Machine-learning estimates, not calculations

* rhombohedral LAO (space group R-3c), Ga at the La position paired with Si at the Al position: ML-HSE06 pairing energy (energy cost of separating the pair) for Fermi level at the valence band maximum -0.05 eV
* α-aluminum oxide (space group R-3c), Cu at the Al position paired with N at the O position: surrogate HSE06 pairing energy (energy cost of separating the pair) for Cu_Al× + N_O•• ⇌ (Cu_Al–N_O)•• 2.65 eV
* Si (silicon), O interstitial defect paired with a vanadium interstitial defect: ML-predicted HSE06 pairing energy (energy cost of separating the pair) for O_i× + vanadium_i•• ⇌ (O_i–vanadium_i)•• 0.58 eV
* 4H-silicon carbide, Pt at the C position paired with a vacancy on the Si sublattice: ML-predicted HSE06 pairing energy (energy cost of separating the pair) for Fermi level at the conduction band minimum 3.8 eV
* β-gallium(III) oxide (space group C2/m), Mg at the Ga position paired with P at the O position: surrogate HSE06 pairing energy (energy cost of separating the pair) for Fermi level at the host's own trapped hole's level 2.25 eV
* zinc-blende InP (space group F-43m), N on P's site next to Te on P's site: ML-HSE06 pairing energy (energy cost of separating the pair) for N_P× + Te_P• ⇌ (N_P–Te_P)• 0.11 eV
* beta-Si3N4 (space group P63/m), interstitial Fe next to interstitial H: ML-predicted HSE06 pairing energy (energy cost of separating the pair) for Fe_i• + H_i• ⇌ (Fe_i–H_i)•• -0.57 eV
* baddeleyite-type hafnia, W at the Hf position paired with a Be interstitial defect: surrogate HSE06 pairing energy (energy cost of separating the pair) for Fermi level at the conduction band minimum 0.74 eV